Surrogate-model predictions

ML-HSE06 run on alpha-GaN, nearest-neighbour pair of a single Ga interstitial and the C_Ga substitutional defect (remark: shallow levels aren't counted) finished: transition level above valence band (+4/+2) = 0.95 eV
ML-HSE06 run on monoclinic ZrO2, Mn_Zr-V_Zr pair (remark: shallow levels aren't counted) finished: position of the 0/-1 level above the VBM = 1.84 eV
ML-estimated HSE06 run on monoclinic HfO2, O monovacancy paired with the Cr interstitial at nearest-neighbour distance (remark: shallow levels aren't counted) finished: -1/-2 charge-state transition energy above the VBM = 5.18 eV
estimated HSE06 run on β-Ga2O3, Mo_Ga-C_i complex (remark: shallow levels aren't counted) finished: transition level above valence band (+2/+1) = 2.33 eV
surrogate HSE06 run on silicon, interstitial Be beside an extra, interstitial Be atom (remark: shallow levels aren't counted) finished: transition level above valence band (+2/0) = 0.59 eV
estimated HSE06 run on Hf0.5Zr0.5O2 in hafnia's polar orthorhombic form, with Hf and Zr in alternate (001) planes, nearest-neighbor pair of a Na_Zr substitution and aluminum replacing a hafnium atom (remark: shallow levels aren't counted) finished: transition level above valence band (-1/-2) = 1.4 eV
ML-estimated HSE06 run on 4H-SiC (space group P63mc), As on C's site next to Pt on C's site (remark: shallow levels aren't counted) finished: +3/+2 charge-state transition energy above the VBM = 0.37 eV
ML-estimated HSE06 run on beta-Si3N4 (space group P63/m), Ti occupying one Si site immediately neighbouring a single Lu atom replacing Si (remark: shallow levels aren't counted) finished: transition level above valence band (0/-1) = 0.9 eV
surrogate HSE06 run on litharge-type SnO, substitutional Cd on the Sn site with an interstitial Li atom as its nearest neighbour (remark: shallow levels aren't counted) finished: ε(+1/-1) above the valence band maximum = 0.18 eV
ML-estimated HSE06 run on h-BN (space group P63/mmc), F on N's site next to Sn on B's site (remark: shallow levels aren't counted) finished: thermodynamic +1/0 level above the valence band = 3.91 eV
ML-predicted HSE06 run on α-quartz SiO2, 1NN complex of substitutional Mg on the Si site with Re occupying one Si site (remark: shallow levels aren't counted) finished: transition level above valence band (-1/-2) = 6.28 eV
estimated HSE06 run on germanium-I, Li interstitial defect next to a vanadium substitutional (remark: shallow levels aren't counted) finished: (2+/0) CTL above the VBM = 0.07 eV
estimated HSE06 run on rutile GeO2, substitutional Mg on the Ge site paired with N occupying one O site at nearest-neighbour distance (remark: shallow levels aren't counted) finished: E(+5/+4) − E_VBM = 0.04 eV
ML-HSE06 run on diamond, F_i defect paired with the Al_C substitutional defect at nearest-neighbour distance (remark: shallow levels aren't counted) finished: 0/-1 level, VBM-referenced = 1.68 eV
ML-HSE06 run on alpha-Al2O3 (space group R-3c), single Re atom replacing Al next to a single Ge atom replacing Al (remark: shallow levels aren't counted) finished: thermodynamic -2/-3 level above the valence band = 7.53 eV
ML-estimated HSE06 run on wurtzite BeO (space group P63mc), substitutional scandium on the beryllium sublattice next to a vacant oxygen site (remark: shallow levels aren't counted) finished: thermodynamic +3/+2 level above the valence band = 2.71 eV
estimated HSE06 run on crystalline InGaZnO4, with Ga and Zn ordered in rows, nearest-neighbour configuration of La occupying one Zn site and the P-on-O substitution (remark: shallow levels aren't counted) finished: +4/+2 ionization level above the VBM = 1.02 eV
estimated HSE06 run on wurtzite AlN, single Fe atom replacing Al paired with Be occupying one Al site at nearest-neighbour distance (remark: shallow levels aren't counted) finished: transition level above valence band (0/-1) = 1.19 eV
ML-HSE06 run on bixbyite Y2O3, substitutional sulfur on the oxygen sublattice next to a titanium atom occupying an yttrium site (remark: shallow levels aren't counted) finished: transition level above valence band (+3/+1) = 1.58 eV
surrogate HSE06 run on hexagonal La2O3, Lu-on-La substitution as a nearest neighbour of substitutional Si on the La site (remark: shallow levels aren't counted) finished: E(+2/+1) − E_VBM = 0.57 eV